Approximate values from a learned model:

amorphous Zn61Ge25W14 oxide by ML-r2SCAN with HSE06's shift (remark: a learned potential made the glass; this method failed a lab check) → refractive index at a wavelength of 633 nm 1.921
amorphous Hf43N30Si18Nb9 oxide by ML-r2SCAN with HSE06's shift (remark: a learned potential made the glass; this method failed a lab check) → refractive index at a wavelength of 633 nm 1.939
amorphous SiO2-MgO-GeO2 (molar ratio 63:24:13) by ML-r2SCAN with HSE06's shift (remark: a learned potential made the glass; this method failed a lab check) → refractive index at a wavelength of 633 nm 1.547
amorphous B35H39N22C4 at 2.038 g/cm³ by ML-r2SCAN with HSE06's shift (remark: a learned potential made the glass; this method failed a lab check) → refractive index at a wavelength of 633 nm 2.113
amorphous Zn60Ga20Sn18Lu2 oxide by ML-r2SCAN with HSE06's shift (remark: a learned potential made the glass; this method failed a lab check) → refractive index at a wavelength of 633 nm 2.021
amorphous SiO2-B2O3-GeO2 (molar ratio 67.5:22.7:9.8) by ML-r2SCAN with HSE06's shift (remark: a learned potential made the glass; this method failed a lab check) → refractive index at a wavelength of 633 nm 1.469
amorphous C41P28H18N13 (mass density 2.996 g cm⁻³) by ML-r2SCAN with HSE06's shift (remark: a learned potential made the glass; this method failed a lab check) → refractive index at a wavelength of 633 nm 2.612
amorphous Si0.52Ca0.48O1.14N0.25 by ML-r2SCAN with HSE06's shift (remark: a learned potential made the glass; this method failed a lab check) → refractive index at a wavelength of 633 nm 1.729
amorphous Al70Si24C6 oxide by ML-r2SCAN with HSE06's shift (remark: a learned potential made the glass; this method failed a lab check) → refractive index at a wavelength of 633 nm 1.620
amorphous SiO2-CaO-B2O3-Al2O3 (molar ratio 74:15.5:5.5:5) by ML-r2SCAN with HSE06's shift (remark: a learned potential made the glass; this method failed a lab check) → refractive index at a wavelength of 633 nm 1.520
amorphous SiO2-TiO2-La2O3 (molar ratio 64.6:31.2:4.2) by ML-r2SCAN with HSE06's shift (remark: a learned potential made the glass; this method failed a lab check) → refractive index at a wavelength of 633 nm 1.735
amorphous ZrO2-TiO2-HfO2-Al2O3 (molar ratio 62.1:21.1:11.6:5.3) by ML-r2SCAN with HSE06's shift (remark: a learned potential made the glass; this method failed a lab check) → refractive index at a wavelength of 633 nm 2.185
amorphous Zr92Ge8 oxynitride with 25% N by ML-r2SCAN with HSE06's shift (remark: a learned potential made the glass; this method failed a lab check) → refractive index at a wavelength of 633 nm 2.377
amorphous Ir59Y23Ca18 oxynitride with 47% N by ML-r2SCAN with HSE06's shift (remark: a learned potential made the glass; this method failed a lab check) → refractive index at a wavelength of 633 nm 2.324
amorphous P0.73Ge0.16B0.11O1.11N0.8 by ML-r2SCAN with HSE06's shift (remark: a learned potential made the glass; this method failed a lab check) → refractive index at a wavelength of 633 nm 1.782
amorphous SnO2-Al2O3-SiO2 (molar ratio 48.1:23.5:28.4) by ML-r2SCAN with HSE06's shift (remark: a learned potential made the glass; this method failed a lab check) → refractive index at a wavelength of 633 nm 1.789